Estimates, from a fitted model

Columns: ML-estimated band gap [eV]; ML-estimated bulk modulus B [GPa]; ML-estimated atomic volume [Å³]
KCsCrO4 [No. 216] = 2.80, 25.1, 19.3
Cs3Nb2PSe11 = 1.49, 15.7, 32
Na2As0.1S4.9 = 2.39, 17.9, 24
Dy3SiAgS7 = 2.61, 74, 20
Pr3SbS5Br2 = 2.24, 43.3, 26
Bi3BWO9 = 2.97, 72, 13.6
Ba3Bi(PO4)3 = 4.01, 63, 15.4
Ga0.89In0.11P = 2.24, 83, 21